Surrogate-model predictions

[ML-estimated r2SCAN+rVV10] Fm-3m PtIn2(110) on Cmcm CaPtO3(110) (remark: this method failed a lab check: work of separation): work of separation W_sep = 2.36 J m⁻²
[ML-estimated r2SCAN+rVV10] P6_3mc AlN(10-10) with a Pm-3m HoTl(100) overlayer (remark: this method failed a lab check: work of separation): work of separation W_sep = 2.31 J m⁻²
[ML-estimated r2SCAN+rVV10] Pm-3m LaPd3(100) on P63/mcm Mn5Ge3(10-10): work of separation W_sep = 3.06 J m⁻²
[ML-estimated r2SCAN+rVV10] Pnnm PtGe2(110) with a Fm-3m Th(100) overlayer: work of separation W_sep = 2.84 J m⁻²
[ML-estimated r2SCAN+rVV10] Pnma IrSi(101) with an I4/mcm Co2B(101) overlayer: work of separation W_sep = 3.89 J m⁻²
[ML-estimated r2SCAN+rVV10] I4_1/amd TbVO4(100) with a P-3m1 Hf2N2S(0001) overlayer: work of separation W_sep = 1.25 J m⁻²
[ML-estimated r2SCAN+rVV10] I4/mmm TiGa3(112) with a P6_222 NbGe2(10-11) overlayer: work of separation W_sep = 2.37 J m⁻²
[ML-estimated r2SCAN+rVV10] Fm-3m PbS(111) with a P4/mmm TiAlN2(110) [rock salt (100)] overlayer (remark: this method failed a lab check: work of separation): work of separation W_sep = 0.56 J m⁻²
[ML-estimated r2SCAN+rVV10] Fm-3m HoS(100) with a Pm-3n Mo3Ge(100) overlayer: work of separation W_sep = 2.03 J m⁻²
[ML-estimated r2SCAN+rVV10] C2/m Nb2Se(001) with an I4/mmm In(110) overlayer: work of separation W_sep = 0.88 J m⁻²
[ML-estimated r2SCAN+rVV10] rock salt-type KBr(110) covered by Cu(111) (remark: this method failed a lab check: a work of adhesion's change between two substrates): work of separation W_sep = 0.44 J m⁻²
[ML-estimated r2SCAN+rVV10] P-3m1 Hf2N2S(01-11) with an I4/mcm Fe2B(001) overlayer (remark: this method failed a lab check: work of separation): work of separation W_sep = 2.53 J m⁻²
[ML-estimated r2SCAN+rVV10] Pm-3m CoGa(110) on I4/mmm Gd2BiO2(001): work of separation W_sep = 2.43 J m⁻²
[ML-estimated r2SCAN+rVV10] C2/c Cu6Sn5(001) with a Pm-3m HoMg(100) overlayer: work of separation W_sep = 2.81 J m⁻²
[ML-estimated r2SCAN+rVV10] Cmc2_1 Rb2Se3(110) with a Fm-3m LaH2(111) overlayer (remark: this method failed a lab check: work of separation): work of separation W_sep = 1.54 J m⁻²
[ML-estimated r2SCAN+rVV10] I4/mmm WSi2(110) with a P6/mmm YCu5(0001) overlayer: work of separation W_sep = 3.56 J m⁻²
[ML-estimated r2SCAN+rVV10] F-43m LiAlSi(110) on Fm-3m Rb2Te(110): work of separation W_sep = 0.49 J m⁻²
[ML-estimated r2SCAN+rVV10] Fm-3m Co(111) with a C2/m NbTe2(10-1) overlayer: work of separation W_sep = 1.48 J m⁻²
[ML-estimated r2SCAN+rVV10] P3_221 SiO2(10-10) with a Fm-3m CaS(100) overlayer: work of separation W_sep = 1.44 J m⁻²
[ML-estimated r2SCAN+rVV10] P63/mmc Tm(10-11) on Fm-3m HfC(100): work of separation W_sep = 2.73 J m⁻²
[ML-estimated r2SCAN+rVV10] Ia-3 Tm2O3(110) with a Pm-3m NiAl(110) overlayer (remark: this method failed a lab check: work of separation): work of separation W_sep = 1.73 J m⁻²
[ML-estimated r2SCAN+rVV10] Pmmn Cu3Al(021) with a P6/mmm YGa2(0001) overlayer: work of separation W_sep = 2.66 J m⁻²
[ML-estimated r2SCAN+rVV10] P63/mcm Ti5Si3(0001) on Pm-3m TmAu(111): work of separation W_sep = 2.8 J m⁻²
[ML-estimated r2SCAN+rVV10] Pm-3m CuAu3(100) with a Fm-3m PaAs(100) overlayer: work of separation W_sep = 2.3 J m⁻²
[ML-estimated r2SCAN+rVV10] I4_1/amd LuVO4(100) with a P4/mmm PdHg(101) overlayer (remark: this method failed a lab check: work of separation): work of separation W_sep = 0.55 J m⁻²
[ML-estimated r2SCAN+rVV10] P-6m2 TaN(10-10) on P63/mmc Ru2B3(10-12): work of separation W_sep = 2.35 J m⁻²
[ML-estimated r2SCAN+rVV10] Fm-3m Ir(110) with an Ibam Ti6Ge5(010) overlayer: work of separation W_sep = 5.74 J m⁻²
[ML-estimated r2SCAN+rVV10] R3m MoS2(0001) with an Im-3m W(110) overlayer (remark: this method failed a lab check: work of separation): work of separation W_sep = 1.47 J m⁻²
[ML-estimated r2SCAN+rVV10] P6_222 CrSi2(10-10) with a Pm-3m VIr3(110) overlayer (remark: this method failed a lab check: work of separation): work of separation W_sep = 5.19 J m⁻²
[ML-estimated r2SCAN+rVV10] P63/mmc Be(0001) on Fm-3m ScSb(100): work of separation W_sep = 1.44 J m⁻²
[ML-estimated r2SCAN+rVV10] Fm-3m LaS(100) with a Pm-3m ZrRu(111) overlayer: work of separation W_sep = 2.61 J m⁻²
[ML-estimated r2SCAN+rVV10] Fm-3m YH2(111) on R-3m PdCoO2(01-12): work of separation W_sep = 2.65 J m⁻²